Neural-network predictions for real and hypothetical materials (not calculations):

- La3YGa4Te8 (lanthanum yttrium gallium telluride) (P21/m, no. 11): ML-r2SCAN+rVV10 shear modulus 27.5 GPa
- Mn (P4132), dilute Ca solute: ML-DFT-r2SCAN heat of solution from its element 1.67 eV
- interface of In0.5625Al0.1875Ga0.25As with aluminum antimonide, strained to GaSb (001): ML-HSE06 with spin–orbit coupling (remark: this method failed a lab check) electron barrier from the first layer into the second 1.15 eV
- amorphous Ti56Al25Nb11Zr8 oxide: ML-r2SCAN with HSE06's shift (remark: a learned potential made the glass; this method failed a lab check) predicted Tauc gap 4.13 eV
- interface of In0.5Al0.5As0.0625P0.9375 with In0.5Ga0.5As0.8125P0.0625Sb0.125, strained to InP (001): ML-HSE06 with spin–orbit coupling (remark: this method failed a lab check) electron barrier from the first layer into the second -0.60 eV
- amorphous Se92Ta8: ML-r2SCAN+rVV10 (remark: a learned potential made the glass) Young's modulus 13.8 GPa
- VSn2Se4O8F5 (Cc): ML-r2SCAN+rVV10 electron effective mass 11.9 electron masses
- amorphous Se44Si29Sb20Te7: ML-DFT-r2SCAN (remark: a learned potential made the glass) static dielectric constant 11.3
- Ni3Ag4As2O9 (Pm-3m, no. 221), (110)-oriented surface: ML-r2SCAN+rVV10 surface energy 1.07 J/m²
- indium bismuthide on top of cadmium telluride (001): ML-r2SCAN with HSE06 band edges (remark: this method failed a lab check) electron barrier 0.36 eV
- SrAg2SiTe3Se (Cm): ML-DFT-HSE06 electronic permittivity 7.50
- intermetallic ZrHg2Al5 (Pmma, no. 51): ML-DFT-r2SCAN bulk modulus 90 GPa
- amorphous Al2O3-ZrO2-SiO2 (21.7 mol% ZrO2 and 11.7 mol% SiO2, balance Al2O3): ML-r2SCAN+rVV10 (remark: a learned potential made the glass) Young's modulus 149 GPa
- molybdenum phosphide (0001)/aluminum arsenate (01-12) interface: ML-r2SCAN+rVV10 (remark: this method failed a lab check) work of separation 2.61 J/m²
- Mg2HgZnTe4 (I-42m), neutral Hg vacancy, Hg-rich: ML-DFT-r2SCAN formation energy 2.30 eV
- Ti3C (R-3c), (01-12) surface: ML-DFT-r2SCAN work function 3.42 eV